Rough figures, taken from calculations and perturbed at random.

In approximate r2SCAN, the unrelaxed work of separation associated with crystalline Zr3HfC4 on a HfO2 substrate (remark: a learned potential made the glass) is 1.77 J m⁻².
The energy change on moving the impurity from the main interface site to the Ge site in the second atomic layer of Si0.5Ge0.5 for substitutional In on Ge or Si sites at the Si0.5Ge0.5/Si(111) interface (1.95×10¹⁴ per cm²) (remark: the alloy is an ordered stand-in), according to approximate r2SCAN, is about 0.06 eV.
This section concerns the Sr-Ta pair (Sr_{Hf}–Ta_{Hf}) in ordered Hf0.5Zr0.5O2 (Pc, an ordered alloy), whose ε(-/2-) − Ev in approximate PBE0 is 5.62 eV.
Evaluating the ε(2+/+) − Ev for the Cl-Y pair (Cl_{O}–Y_{Al}) in corundum (alumina) with approximate HSE06 gives 0.16 eV.
The table lists the approximate r2SCAN dopant energy at the interface relative to that in bulk Al0.25Ga0.75N for scandium substituted for aluminum or gallium at the interface between Al0.25Ga0.75N and the GaN(0001) substrate (2.85×10¹⁴ per cm²) as 0.0 eV.
